Values estimated by a neural network for known or invented materials (not simulated directly):

Q: What does ML-r2SCAN meta-GGA give for Pd6Ag3Ge [P21/m]?
A: The reflectance (650 nm) is 63.1 %.